crystalline W3Ir on amorphous Al2O3 with 2 O/nm² between them
functional: ML-r2SCAN
remark: a learned potential made the glass; this method failed a lab check
EWF: 4.60 eV

MnZn on amorphous HfO2
functional: ML-r2SCAN
remark: a learned potential made the glass; this method failed a lab check
EWF: 3.80 eV